Compound, Space group, Case, Functional, Remark, Result
Ba2Mn2O11Sb2, "C2221, No. 20", -, ML-DFT-HSE06, -, high-frequency dielectric constant ε∞ 4.15
Sr2Al6O11, Pnnm, "La on Sr's site, in the growth that favours it most", ML-r²SCAN with HSE06 band edges, further charges may be stable, ΔHf (EF = E_VBM + Eg/2) -0.87 eV
FrRb3Mg4F12, P-1, -, ML-r²SCAN+rVV10, -, conduction-band effective mass 0.50 mₑ
Al3RhTa3, "Pn-3, No. 201", -, ML-DFT-r2SCAN, -, predicted band gap 0.00 eV
La5SiSn2, "Pbam, No. 55", -, ML-DFT-r2SCAN, -, enthalpy of formation -0.77 eV per atom
Ti2CCl2/single-layer BiOBr junction, -, -, ML-r²SCAN+rVV10, -, work of adhesion W_adh for rigid separation 0.23 J/m2
V(110)/ZnAl2O4(001) interface, -, -, ML-r²SCAN+rVV10 with HSE06 band edges, -, φBn 1.70 eV
Bi2O3, Pccn, interstitial Li, ML-r²SCAN with HSE06 band edges, further charges may be stable, E(+/0) - E_VBM 3.19 eV
"InxAl1−xAs (x = 0.8125)/InxGa1−xP (x = 0.9375) interface, coherently strained to (110)-oriented InAs", -, -, ML-HSE06 + spin-orbit coupling, this method failed a lab check, ΔEv (In0.8125Al0.1875As relative to In0.9375Ga0.0625P) 0.19 eV
amorphous Si66Al17S17 oxide, -, -, ML-r²SCAN+rVV10, a learned potential made the glass, formation energy -2.82 eV per atom
Sc2MgZrN, P4/mmm, -, ML-DFT-r2SCAN, -, enthalpy of formation -0.86 eV per atom
CaGa2S4, "Cmcm, No. 63", -, ML-r²SCAN+rVV10, -, modulus of elasticity in shear 22.0 GPa
Nb4O8Sc (111) surface, "Cm, No. 8", -, ML-DFT-r2SCAN, -, surface energy per unit area 1.08 J/m2
a-Al0.8Ga0.2O1.5 on top of Si3Ge, -, -, ML-r²SCAN with hybrid band edges, a learned potential made the glass; this method failed a lab check, conduction-edge offset (Al0.8Ga0.2O1.5 relative to Si3Ge) 1.21 eV
Ag9CuNi9Pd3, "I-4, No. 82", -, "ML-r²SCAN, quasi-harmonic to first order", -, mean linear thermal expansion coefficient at 300 K from r2SCAN 15.5 ppm/K
Ba4Ge3Mn33Ni2Zn3, "C2/m, No. 12", -, ML-DFT-r2SCAN, -, plasma frequency 1.29 eV
BHg2LiS4 (100) surface, "Pmn21, No. 31", -, an ML model of the study of adsorption in HSE06 (starting from r²SCAN's structures), -, HSE06 adsorption energy of CO -0.23 eV
a-Zr0.82La0.18O1.91, -, -, ML-r²SCAN+rVV10, a learned potential made the glass, formation energy -3.70 eV per atom
C16H14Cu2I2S2, P-1, -, ML-r²SCAN+rVV10, -, conduction-band effective mass 3.8 mₑ
a-Si0.61Y0.26Al0.13O1.805, -, -, ML-r²SCAN+rVV10, a learned potential made the glass, formation energy -3.23 eV per atom
"Pm-3m TiTc(100) on I-42m Cu2HgSiTe4(110), fit 3", -, -, ML-r²SCAN+rVV10, this method failed a lab check, interfacial work of separation 2.98 J/m2
Si3As4, P-43m, -, ML-r²SCAN+rVV10, without LO-TO splitting, highest-frequency Γ mode without LO–TO splitting 433 cm^-1
a-Al2O3–Mn3W interface, -, -, ML-DFT-r2SCAN, a learned potential made the glass, work of adhesion Wad for rigid separation 2.32 J/m2
β-Al0.5In0.25Ga1.25O3/β-Al0.5In0.5GaO3 on β-Al0.75In0.25GaO3(001), -, -, an ML model of a dielectric-dependent hybrid + spin-orbit coupling, this method failed a lab check, ΔEc (β-Al0.5In0.5GaO3 relative to β-Al0.5In0.25Ga1.25O3) -0.23 eV